Properties predicted by machine learning for materials that may not exist:

ML-r2SCAN+rVV10 run on non-crystalline germanium-silicon-selenium (57 at.% Ge, 12 at.% Si and 31 at.% Se) (remark: a learned potential made the glass) finished: density ρ = 4.63 g/cm³
ML-DFT-r2SCAN run on non-crystalline tungsten-yttrium-silicon (34 at.% W, 24 at.% Y and 42 at.% Si) (remark: a learned potential made the glass) finished: density ρ = 8.44 g/cm³
ML-r2SCAN+rVV10 run on amorphous Si82Hf18 oxynitride with 14% N (remark: a learned potential made the glass) finished: density ρ = 3.51 g/cm³
ML-r2SCAN+rVV10 run on non-crystalline Si28.2Mg13.9O33N24.9 (remark: a learned potential made the glass) finished: density ρ = 2.84 g/cm³
ML-r2SCAN+rVV10 run on non-crystalline Si30.4Al9.1O32.7N27.8 (remark: a learned potential made the glass) finished: density ρ = 2.82 g/cm³
ML-DFT-r2SCAN run on amorphous nickel-phosphorus (89 at.% Ni and 11 at.% P) (remark: a learned potential made the glass) finished: density ρ = 8.59 g/cm³
ML-r2SCAN+rVV10 run on amorphous Sb44Ge13Te24Se19 (remark: a learned potential made the glass) finished: density ρ = 5.66 g/cm³
ML-r2SCAN+rVV10 run on non-crystalline Si22.2Al10.3Zr7.1O32.6N27.7 (remark: a learned potential made the glass) finished: density ρ = 3.43 g/cm³